Calculated results with some random noise added

sapphire (Al2O3), substitutional Ge on the Al sublattice paired with Zr at an Al site by approximate HSE06 → thermodynamic 0/-1 level above the valence band 6.83 eV
orthorhombic Si2N2O, single F atom replacing O paired with a vacancy left by a missing Si atom at nearest-neighbour distance by approximate HSE06 (remark: the host may rearrange around F_O–v_Si(+1); the host may rearrange around F_O–v_Si(0)) → E(+1/0) − E_VBM 3.01 eV
cubic CdTe, interstitial H by approximate HSE06 → transition level above valence band (+1/-1) 1.46 eV
zircon-type ZrSiO4, Al_Si-N_O complex by approximate HSE06 (remark: the host may rearrange around Al_Si–N_O(+2)) → ε(+2/-1) above the valence band maximum 2.42 eV